{"formula": "monoclinic Ba₈PtAl₂", "sg": "C2/m, monoclinic", "xc": "ML-r2SCAN+rVV10", "formation energy with spin-orbit coupling [eV/atom]": -0.24}
{"formula": "orthorhombic KSc₂F₇", "sg": "Cmmm, orthorhombic", "xc": "ML-r²SCAN", "highest polar longitudinal frequency [cm-1]": 647}
{"formula": "trigonal LaMgZnSn₂", "sg": "P-3m1, trigonal", "xc": "ML-r²SCAN", "highest plasma frequency [eV]": 4.77}
{"formula": "monoclinic W₆Fe₁₁C₅", "sg": "C2/m, monoclinic", "xc": "ML-r²SCAN", "density [g/cm³]": 11.9}